compound; theory; remark; static relative permittivity
amorphous In41Ge34Hf25 oxide; ML-r²SCAN; a learned potential made the glass; 13.9
amorphous Zn35Ge27W22Sn16 oxide; ML-r²SCAN; a learned potential made the glass; 11.2
amorphous Zr94Y6 oxide; ML-r²SCAN; a learned potential made the glass; 23.9
amorphous 81.7TiO2-18.3Nb2O5 (mol%); ML-r²SCAN; a learned potential made the glass; 29.8
amorphous Ti39Hf32Si29 oxide; ML-r²SCAN; a learned potential made the glass; 14.3
amorphous P39Al32Si22Y7 oxide; ML-r²SCAN; a learned potential made the glass; 5.21
a-C39Al33Si28 (mass density 2.629 g cm⁻³); ML-r²SCAN; a learned potential made the glass; 13.8
amorphous 50.4K2O-49.6SiO2 (mol%); ML-r²SCAN; a learned potential made the glass; 7.44
amorphous 79.1SiO2-9.9Al2O3-11CaO (mol%); ML-r²SCAN; a learned potential made the glass; 5.17
a-Lu0.64Y0.23Ca0.13O1.098N0.225; ML-r²SCAN; a learned potential made the glass; 17.1
amorphous In33Si26Te41; ML-r²SCAN; a learned potential made the glass; 23.0
amorphous 81.7ZnO·10.1In2O3·8.3Ga2O3; ML-r²SCAN; a learned potential made the glass; 13.0
amorphous 33.3In2O3-50.7SiO2-16GeO2 (mol%); ML-r²SCAN; a learned potential made the glass; 9.8
amorphous 57.3In2O3-38.7SrO-4Ga2O3 (mol%); ML-r²SCAN; a learned potential made the glass; 14.8
a-Ge32Te18Se50; ML-r²SCAN; a learned potential made the glass; 12.0
amorphous Ga25Se59S16; ML-r²SCAN; a learned potential made the glass; 10.8
amorphous 24.2Ga2O3-33.5SiO2-32.3SnO2-9.9ZnO (mol%); ML-r²SCAN; a learned potential made the glass; 9.9
amorphous Si55Al28Hf17 oxide; ML-r²SCAN; a learned potential made the glass; 6.41
a-Ge42Sb11Se47; ML-r²SCAN; a learned potential made the glass; 22.0
a-La0.79Zr0.21O0.802N0.535; ML-r²SCAN; a learned potential made the glass; 28.1
a-La0.47Si0.29B0.24O1.058N0.391; ML-r²SCAN; a learned potential made the glass; 16.0
a-As32Pb29Te39; ML-r²SCAN; a learned potential made the glass; 31.8
amorphous 90.7TiO2-6.6Nb2O5-2.7Al2O3 (mol%); ML-r²SCAN; a learned potential made the glass; 29.9
a-Si10Sb6Se84; ML-r²SCAN; a learned potential made the glass; 9.0